Approximate values: calculated results with some random noise added.

Within approximate r2SCAN (VASP, on a learned potential's structure, coarse mesh), the segregation energy per defect for a Σ9(114) grain boundary in Mo with substitutional S at the loose site comes to about -1.79 eV.
If you need the E_bind for (Lu_Hf–Sr_Hf)′ from Lu_Hf′ + Sr_Hf^× (positive means attraction) for Lu_Hf–Sr_Hf in monoclinic HfO2 (remark: the host may rearrange around Lu_Hf–Sr_Hf(-1); the host may rearrange around Sr_Hf(0)), approximate DFT (r2SCAN) gives about 0.4 eV.
Property: E_bind for (B_Si–Ga_Si)′′ from B_Si′ + Ga_Si′ (positive means attraction); system: B_Si–Ga_Si in low quartz (SiO2); approximate hybrid DFT (HSE06) value: about -1.09 eV.
Approximate DFT (r2SCAN) impurity transfer energy from bulk GaAs to bulk Al0.25Ga0.75As for substitutional P on the As site at the Al0.25Ga0.75As/GaAs(001) interface (1.56×10¹⁴/cm²): -0.06 eV.
In the case of the In-on-Si defect in atomic layer 2 (site 1, next to 4 Si atoms) of the Si/amorphous Ti0.33Si0.67 junction, sample 1, the Φ_Bn shift from approximate r2SCAN (VASP, relaxed) is about 0.1 eV.
In the case of O_As–H_i in gallium arsenide (GaAs), the metastable E_c − ε(+/0) from approximate hybrid DFT (HSE06) is about 0.92 eV.
The approximate hybrid DFT (HSE06) data give the E_bind for neutral defects (positive means attraction) for C_O–V_O in ordered Hf0.5Zr0.5O2 (No. 7, ordered arrangement of the alloy atoms) as 3.07 eV.
Modelling Zn substituting for Ge or Si at the interface of Ge grown on Si0.25Ge0.75(001) (1.59×10¹⁴/cm²) (remark: the alloy is an ordered stand-in) with approximate hybrid DFT (HSE06), one finds that the ΔE_seg (Si0.25Ge0.75 bulk → interface) is -0.12 eV.
Turning to the C-on-Si defect in atomic layer 3 (site 1, next to 4 Si atoms) of the Si/amorphous Ni0.50Si0.50 junction, sample 1, the approximate r2SCAN (VASP, relaxed) segregation energy relative to the bulk amounts to 0.1 eV.
Entry for S_O–V_O in monoclinic HfO2 (remark: a level of S_O–v_O may be missing): approximate DFT (r2SCAN) ε(2+/+) − E_v = 3.52 eV.
System: interstitial aluminum (Al_i) diffusion in zinc selenide (ZnSe) (charge state +3) (remark: In r2SCAN a form with the displaced host atom further from the guest, or the host further rearranged, lies up to 0.2 eV below the lowest compact form); functional: approximate hybrid DFT (HSE06); migration barrier for 3D diffusion: 1.7 eV.
Result for AlInP2(100) [zincblende (110)] deposited on AlGa3N4(010) [wurtzite (11-20)], approximate r2SCAN+rVV10 with HSE06 band edges level, valence band offset (film relative to the substrate): about 1.36 eV.
Within the approximate DFT (r2SCAN) approximation, the energy of the substitutional solute in the first atomic layer on the Si side, relative to the primary interface site for substitutional Al on Ge or Si sites at the Ge/Si(110) interface (1.59×10¹⁴/cm²) takes the value 0.31 eV.
This section concerns Au(111)/Si-terminated Mo5Si3(110), whose interfacial work of separation in approximate r2SCAN+rVV10 is about 2.09 J/m^2.
Method: approximate hybrid DFT (HSE06); property: E_bind for (Al_Si–Be_Si)′′′ from Al_Si′ + Be_Si′′ (positive means attraction); structure: Al_Si–Be_Si in 4H-SiC; value: about -0.99 eV.
